Surrogate-model predictions

zinc-blende SiGe, interstitial N neighboring a vanadium substitutional on Si, compositionally ordered alloy | estimated DFT-HSE06 | binding energy (positive if they attract) (between neutral defects) 0.94 eV